Within ML-r2SCAN with hybrid band edges, a-Ti<sub>0.9</sub>Si<sub>0.1</sub>O<sub>2</sub> in contact with 3C-SiC (remark: a learned potential made the glass; this method failed a lab check) is found to have a conduction band offset (Ti<sub>0.9</sub>Si<sub>0.1</sub>O<sub>2</sub> minus 3C-SiC) of 0.89 eV.

a-Ti<sub>0.8</sub>Ta<sub>0.2</sub>O<sub>2.1</sub> in contact with 4H-SiC was studied in ML-r2SCAN with hybrid band edges (remark: a learned potential made the glass; this method failed a lab check), where its conduction band offset (Ti<sub>0.8</sub>Ta<sub>0.2</sub>O<sub>2.1</sub> minus 4H-SiC) equals -0.26 eV.

amorphous Tm0.9La0.1O1.5 on monolayer MoS2 was studied in ML-r2SCAN with hybrid band edges (remark: a learned potential made the glass; this method failed a lab check; 4f levels left out), where its conduction band offset (Tm<sub>0.9</sub>La<sub>0.1</sub>O<sub>1.5</sub> minus MoS<sub>2</sub>) equals 3.39 eV.

a-Zn<sub>0.9</sub>Ta<sub>0.1</sub>O<sub>0.7</sub>N<sub>0.3</sub> in contact with 4H-SiC was studied in ML-r2SCAN with hybrid band edges (remark: a learned potential made the glass; this method failed a lab check), where its conduction band offset (Zn<sub>0.9</sub>Ta<sub>0.1</sub>O<sub>0.7</sub>N<sub>0.3</sub> minus 4H-SiC) equals -1.56 eV.

a-Ti<sub>0.8</sub>P<sub>0.2</sub>O<sub>1.9</sub> in contact with 4H-SiC was studied in ML-r2SCAN with hybrid band edges (remark: a learned potential made the glass; this method failed a lab check), where its conduction band offset (Ti<sub>0.8</sub>P<sub>0.2</sub>O<sub>1.9</sub> minus 4H-SiC) equals 0.06 eV.

Within ML-r2SCAN with hybrid band edges, a-Ba<sub>0.6</sub>La<sub>0.4</sub>O<sub>1.2</sub> in contact with GaN (remark: a learned potential made the glass; this method failed a lab check) is found to have a conduction band offset (Ba<sub>0.6</sub>La<sub>0.4</sub>O<sub>1.2</sub> minus GaN) of 1.09 eV.

Within ML-r2SCAN with hybrid band edges, a-Si<sub>0.9</sub>Lu<sub>0.1</sub>O<sub>1.95</sub> in contact with SiGe (remark: a learned potential made the glass; this method failed a lab check) is found to have a conduction band offset (Si<sub>0.9</sub>Lu<sub>0.1</sub>O<sub>1.95</sub> minus SiGe) of 3.38 eV.

amorphous Mg0.9Ti0.1O1.1 on 4H-SiC was studied in ML-r2SCAN with hybrid band edges (remark: a learned potential made the glass; this method failed a lab check), where its conduction band offset (Mg<sub>0.9</sub>Ti<sub>0.1</sub>O<sub>1.1</sub> minus 4H-SiC) equals 0.14 eV.